Estimated by a model fitted to DFT

## film of monoclinic MoO2(10-1) on Pt3Si(110)
ML-r2SCAN+rVV10 results
work of separation: 1.85 J/m²

## film of TiN(100) on SrTl(100)
ML-r2SCAN+rVV10 results
work of separation: 1 J/m²

## Fm-3m TiN(100) on Pm-3m YbHg(110)
ML-r2SCAN+rVV10 results
work of separation: 1.57 J/m²

## film of MgCu2(111) on SrPd2(111)
ML-r2SCAN+rVV10 results
work of separation: 2.2 J/m²

## film of Ba2Nb5O9(001) on MnPt(001)
ML-r2SCAN+rVV10 results
work of separation: 2.55 J/m²

## film of Ir(110) on Lu(0001)
ML-r2SCAN+rVV10 results
work of separation: 5.62 J/m²

## film of Ta4N5(100) on ZrS(001)
ML-r2SCAN+rVV10 results
work of separation: 1.29 J/m²

## film of KH(100) on BAs(110)
ML-r2SCAN+rVV10 results
work of separation: 0.38 J/m²